Estimates for ideal, clean interfaces

Crystal	Method	Remark	Result
Fd-3m ZrW2(111) on R-3c Al2O3(0001)	estimated r2SCAN+rVV10	this method failed a lab check: work of separation	ideal work of separation (W_sep) 2.58 J/m^2
rhombohedral AgInO₂(011̄2) covered by α-W(100)	estimated r2SCAN+rVV10	this method failed a lab check: work of separation	ideal work of separation (W_sep) 3.17 J/m^2
rhombohedral LiPb(101̄1) covered by cubic NbC(100)	estimated r2SCAN+rVV10	-	ideal work of separation (W_sep) 1.26 J/m^2
Cmcm Nb2B3(010) on R-3m Y2C(10-14)	estimated r2SCAN+rVV10	-	ideal work of separation (W_sep) 2.68 J/m^2
Fm-3m Cu(110) on Fm-3m Ir(100)	estimated r2SCAN+rVV10	-	ideal work of separation (W_sep) 4.19 J/m^2
rhombohedral BiAlO₃(112̄0) covered by CsCl-type TbMg(110)	estimated r2SCAN+rVV10	this method failed a lab check: work of separation	ideal work of separation (W_sep) 3.68 J/m^2
α-Al(110) covered by cubic Fe(110)	estimated r2SCAN+rVV10	-	ideal work of separation (W_sep) 3.64 J/m^2
tetragonal AgGaS₂(101) covered by cubic LaS(100)	estimated r2SCAN+rVV10	this method failed a lab check: work of separation	ideal work of separation (W_sep) 1.52 J/m^2
orthorhombic Cu₃Ge(001) covered by cubic LaRu₂(100)	estimated r2SCAN+rVV10	-	ideal work of separation (W_sep) 2.81 J/m^2
rhombohedral Sb₂Te₂Se(0001) covered by HfO₂(010) [Pbca]	estimated r2SCAN+rVV10	-	ideal work of separation (W_sep) 0.39 J/m^2
cubic TaN(100) covered by cubic CoAl(100)	estimated r2SCAN+rVV10	-	ideal work of separation (W_sep) 4.25 J/m^2
R-3m KErS2(0001) on Fm-3m Na2Se(111)	estimated r2SCAN+rVV10	-	ideal work of separation (W_sep) 0.49 J/m^2
orthorhombic LaYO₃(001) covered by tetragonal ZrAl₃(101)	estimated r2SCAN+rVV10	this method failed a lab check: work of separation	ideal work of separation (W_sep) 1.69 J/m^2
cubic VFeSb(100) covered by face-centered cubic Pd(100)	estimated r2SCAN+rVV10	this method failed a lab check: work of separation	ideal work of separation (W_sep) 3.57 J/m^2
hexagonal SrAgP(101̄2) covered by B32 LiGa(111)	estimated r2SCAN+rVV10	this method failed a lab check: work of separation	ideal work of separation (W_sep) 1.06 J/m^2
Fm-3m Co(111) on Pm-3n V3Sb(100)	estimated r2SCAN+rVV10	-	ideal work of separation (W_sep) 4 J/m^2
hexagonal Pt₂Ge(101̄1) covered by CrB-type NiB(010)	estimated r2SCAN+rVV10	-	ideal work of separation (W_sep) 3.19 J/m^2
cubic ScPtSb(100) covered by trigonal PtSe₂(0001)	estimated r2SCAN+rVV10	this method failed a lab check: work of separation	ideal work of separation (W_sep) 0.83 J/m^2
triclinic CaGe₂O₅(101̄) covered by tetragonal CaO₂(001)	estimated r2SCAN+rVV10	-	ideal work of separation (W_sep) 0.9 J/m^2
rhombohedral BiI₃(011̄2) covered by orthorhombic CsPbBr₃(010)	estimated r2SCAN+rVV10	-	ideal work of separation (W_sep) 0.38 J/m^2
rhombohedral GaBO₃(101̄1) covered by D0a Cu₃Al(100)	estimated r2SCAN+rVV10	this method failed a lab check: work of separation	ideal work of separation (W_sep) 1.27 J/m^2
cubic InP(111)B covered by hexagonal LaCu₂(0001)	estimated r2SCAN+rVV10	this method failed a lab check: work of separation	ideal work of separation (W_sep) 2.73 J/m^2
P63/mcm Y5Si3(0001) on Fddd RuGa2(010)	estimated r2SCAN+rVV10	this method failed a lab check: work of separation	ideal work of separation (W_sep) 3.25 J/m^2
Fm-3m Ir(100) on Pm-3m YPd3(110)	estimated r2SCAN+rVV10	-	ideal work of separation (W_sep) 3.87 J/m^2
Fe(110)/TaC(001) (rock salt type) interface	estimated r2SCAN+rVV10	this method has passed no lab check, and failed one on pairs that react	separation work 3.38 J/m^2
Pt₃Sn(111)/Na₂O(111) (antifluorite type) interface	estimated r2SCAN+rVV10	this method failed a lab check: a work of adhesion's change between two substrates	separation work 0.79 J/m^2
AlB2-type ThNi₂(101̄1) covered by A15 W(110)	estimated r2SCAN+rVV10	-	ideal work of separation (W_sep) 4.25 J/m^2
Im-3m Ta(110) on I41/amd LuVO4(110)	estimated r2SCAN+rVV10	this method failed a lab check: work of separation	ideal work of separation (W_sep) 2.12 J/m^2
trigonal Co₂AlSi₂(112̄0) covered by FeSi-type PdGa(100)	estimated r2SCAN+rVV10	-	ideal work of separation (W_sep) 2.51 J/m^2
Rh(001) on TiAl-ended Ti3AlC(111) (antiperovskite structure)	estimated r2SCAN+rVV10	this method has passed no lab check, and failed one on pairs that react	separation work 6.1 J/m^2
B2 HoHg(111) covered by trigonal Co₂AlSi₂(112̄0)	estimated r2SCAN+rVV10	-	ideal work of separation (W_sep) 2.63 J/m^2
chalcopyrite CuAlTe₂(110) covered by B2 LiTl(110)	estimated r2SCAN+rVV10	this method failed a lab check: work of separation	ideal work of separation (W_sep) 0.75 J/m^2